Estimates, from a fitted model

Columns: ML-estimated band gap [eV]; ML-estimated volume modulus [GPa]; ML-estimated Debye characteristic temperature [K]
Ce0.96Nd0.04O2 3.21, 205, 450
Hf0.5Ta0.5O1.69N0.31 2.84, 220, 420
BaBe1.78Zn0.22N2 2.35, 97, 430
C3Cl2K2O9Pb3 4.15, 36.9, 230
S15Sb2Tb8 2.05, 70, 280
Bi2GeSe8Sr3 0.93, 39.3, 200
Mg2.94Mn0.06Bi2 0.23, 38.9, 170
CdSe0.1O0.9 2.05, 132, 300
KSrPSe4 2.76, 20.9, 180
AlBaO7YZn3 4.11, 120, 420
Sb6Cd7 0.44, 45.3, 170
Sn2Ge0.25Si0.75S4 2.10, 22.1, 210
Y3In0.3B0.7S3O3 2.57, 100, 360
Na2O6TiW 3.09, 121, 480
Cd2O3Zn 2.69, 134, 330
K2TiCl4.8Br1.2 2.12, 15.9, 190
LiAs2.25Sb0.75PbS6 1.76, 29.0, 210
Ag3Te2Au0.8Gd0.2 0.62, 55, 140
TlScZrTe4 0.34, 30.5, 160
Li0.85Cu0.15SbTe2 0.51, 30.4, 190
Te2Au0.95Al0.05I 0.73, 36.8, 130
Mo0.92Pt0.08O2 0.88, 237, 520
Cd0.97Ge0.03Se 1.81, 53, 180
As3N7Sr3 3.23, 89, 390
La0.2Pr3.8Ti3O12 3.76, 163, 480
HoSe8Yb6 1.27, 60, 230
Si0.37Sn0.63Cu2ZnS4 1.85, 79, 320
CuS3SbSr 1.78, 41.9, 250
EuLi2S4Sn 2.25, 41.1, 270
As1.97Cr0.03O3 2.90, 19.6, 260
Ag0.8Cu0.2I 2.81, 25.6, 110
La0.89Ga0.11As 0.45, 76, 260